{"compound": "film of largely disordered AlCu on Al2O3, interfacial oxygen 7 nm⁻²", "method": "ML-r2SCAN", "remark": "a learned potential made the glass", "unrelaxed work of separation [J/m²]": 3.55}
{"compound": "Rh3Ni on amorphous Al2O3", "method": "ML-r2SCAN", "remark": "a learned potential made the glass", "unrelaxed work of separation [J/m²]": 1.43}
{"compound": "film of Sr3Sn on Al2O3", "method": "ML-r2SCAN", "remark": "a learned potential made the glass", "unrelaxed work of separation [J/m²]": 2.36}
{"compound": "film of Mo3Os on Al2O3", "method": "ML-r2SCAN", "remark": "a learned potential made the glass", "unrelaxed work of separation [J/m²]": 2.38}
{"compound": "ZrGe on amorphous ZrO2", "method": "ML-r2SCAN", "remark": "a learned potential made the glass", "unrelaxed work of separation [J/m²]": 2.34}
{"compound": "film of Si3Cu on HfO2, interfacial oxygen 7 nm⁻²", "method": "ML-r2SCAN", "remark": "a learned potential made the glass", "unrelaxed work of separation [J/m²]": 3.03}
{"compound": "film of crystalline MnTiC2 on Al2O3", "method": "ML-r2SCAN", "remark": "a learned potential made the glass", "unrelaxed work of separation [J/m²]": 0.98}
{"compound": "film of crystalline Tl3VC4 on Al2O3, interfacial oxygen 7 nm⁻²", "method": "ML-r2SCAN", "remark": "a learned potential made the glass", "unrelaxed work of separation [J/m²]": 1.90}